Surrogate-model predictions

| crystal | symmetry | system | method | remark | result |
|---|---|---|---|---|---|
| m-hafnia | - | defect pair of substitutional Mo on the Hf site and Li in an interstitial position | estimated HSE06 | - | binding energy ((Mo_Hf-Liᵢ)••• formed from Mo_Hf•• + Liᵢ•, positive = bound) -0.26 eV |
| θ-Al2O3 | C2/m | B on Al's site next to Hf on Al's site | ML-estimated HSE06 | shallow levels aren't counted | ε(+/0) − Ev 5.41 eV |